Machine-learning estimates, not calculations

Task: estimate the ML-predicted r2SCAN+rVV10 result for TiRu (110) [Pm-3m] on YSi (001) [Cmcm].
Answer: work of separation 2.96 J/m²

Q: What does ML-predicted r2SCAN+rVV10 give for KErS2 (10-14) [R-3m] on RbLuS2 (10-14) [R-3m]?
A: The work of separation is 1.09 J/m².

Q: What does ML-predicted r2SCAN+rVV10 give for Ta2AlC (0001) [P63/mmc] on Sc2C (0001) [P-3m1]?
A: The work of separation is 3.9 J/m².

Task: estimate the ML-predicted r2SCAN+rVV10 result for Cu (110) [Fm-3m] on YF3 (010) [Pnma] (remark: this method failed a lab check: work of separation).
Answer: work of separation 0.55 J/m²

Task: estimate the ML-predicted r2SCAN+rVV10 result for Fm-3m Ag(100) on Pnma Ni2Si(001).
Answer: work of separation 2.38 J/m²

Q: What does ML-predicted r2SCAN+rVV10 give for Cmcm YSi(111) on P-3m1 CaO2H2(0001) (remark: this method failed a lab check: work of separation)?
A: The work of separation is 0.65 J/m².

Task: estimate the ML-predicted r2SCAN+rVV10 result for TaS2 (0001) [P63/mmc] on Rb2PtCl6 (111) [Fm-3m] (remark: this method failed a lab check: work of separation).
Answer: work of separation 0.28 J/m²

Q: What does ML-predicted r2SCAN+rVV10 give for Zn3Mo2O9 (001) [P21/m] on TeO2 (110) [P41212]?
A: The work of separation is 0.93 J/m².

Q: What does ML-predicted r2SCAN+rVV10 give for WP2 (010) [Cmc21] on ScAlN2 (010) [Pmc21] [wurtzite (10-10)] (remark: this method failed a lab check: work of separation)?
A: The work of separation is 2.69 J/m².

Task: estimate the ML-predicted r2SCAN+rVV10 result for BaSiF6 (10-10) [R-3m] on TeO3 (01-12) [R-3c].
Answer: work of separation 0.64 J/m²

Task: estimate the ML-predicted r2SCAN+rVV10 result for SrMoO4 (001) [I41/a] on GaP (100) [F-43m].
Answer: work of separation 0.83 J/m²

Task: estimate the ML-predicted r2SCAN+rVV10 result for CsH (110) [Fm-3m] on Sr2B2O5 (001) [P21/c].
Answer: work of separation 0.47 J/m²

Q: What does ML-predicted r2SCAN+rVV10 give for R-3m RbYS2(0001) on P-3m1 CaI2(0001)?
A: The work of separation is 0.17 J/m².

Q: What does ML-predicted r2SCAN+rVV10 give for PtSe2 (0001) [P-3m1] on YPt2 (111) [Fd-3m]?
A: The work of separation is 1.96 J/m².

Q: What does ML-predicted r2SCAN+rVV10 give for ZrCl2 (0001) [R3m] on GeO2 (100) [P42/mnm]?
A: The work of separation is 0.39 J/m².

Q: What does ML-predicted r2SCAN+rVV10 give for InP (110) [F-43m] on SrBiO3 (10-1) [P21/c]?
A: The work of separation is 1.95 J/m².

Q: What does ML-predicted r2SCAN+rVV10 give for RbDyO2 (0001) [R-3m] on Li2S (111) [Fm-3m]?
A: The work of separation is 0.22 J/m².

Q: What does ML-predicted r2SCAN+rVV10 give for WN (0001) [P-6m2] on VB (010) [Cmcm]?
A: The work of separation is 6.85 J/m².

Task: estimate the ML-predicted r2SCAN+rVV10 result for HfC (100) [Fm-3m] on Co2Si (100) [Pnma].
Answer: work of separation 4.15 J/m²

Task: estimate the ML-predicted r2SCAN+rVV10 result for SrAgP (0001) [P63/mmc] on BaF2 (111) [Fm-3m].
Answer: work of separation 0.69 J/m²

Task: estimate the ML-predicted r2SCAN+rVV10 result for Cd (0001) [P63/mmc] on Te (10-10) [P3121] (remark: this method failed a lab check: work of separation).
Answer: work of separation 0.49 J/m²

Q: What does ML-predicted r2SCAN+rVV10 give for Al3Sc(111) on TiB(210) (FeB structure) (remark: this method has passed no lab check, and failed one on pairs that react)?
A: The work of separation is 3.42 J/m².

Task: estimate the ML-predicted r2SCAN+rVV10 result for NiS (11-20) [R3m] on V (100) [Im-3m].
Answer: work of separation 4.68 J/m²

Task: estimate the ML-predicted r2SCAN+rVV10 result for I4/mcm TiSb2(101) on Fm-3m Pt(110).
Answer: work of separation 3.74 J/m²

Q: What does ML-predicted r2SCAN+rVV10 give for the Tl (0001)/rutile-type GeO2 (100) interface (remark: this method failed a lab check: a work of adhesion's change between two substrates)?
A: The work of separation is 0.58 J/m².

Q: What does ML-predicted r2SCAN+rVV10 give for Fm-3m HoS(100) on Pm-3m TbMg(100)?
A: The work of separation is 1.98 J/m².

Q: What does ML-predicted r2SCAN+rVV10 give for LaOS (110) [Cmce] on CdCN2 (11-20) [R-3m]?
A: The work of separation is 0.8 J/m².

Task: estimate the ML-predicted r2SCAN+rVV10 result for Sm (0001) [P63/mmc] on BeSe (111)A [F-43m] (remark: this method failed a lab check: work of separation).
Answer: work of separation 1.9 J/m²

Q: What does ML-predicted r2SCAN+rVV10 give for C2/m Nb6C5(11-1) on R-3m LiPb(10-11)?
A: The work of separation is 2.16 J/m².

Q: What does ML-predicted r2SCAN+rVV10 give for CuAu (001) [P4/mmm] on BaNb7O9 (001) [P4/mmm]?
A: The work of separation is 1.83 J/m².

Q: What does ML-predicted r2SCAN+rVV10 give for SrPd2 (110) [Fd-3m] on TiRe (100) [Pm-3m]?
A: The work of separation is 3.61 J/m².

Q: What does ML-predicted r2SCAN+rVV10 give for HfC (100) [Fm-3m] on Mo3B2 (110) [P4/mbm]?
A: The work of separation is 4.32 J/m².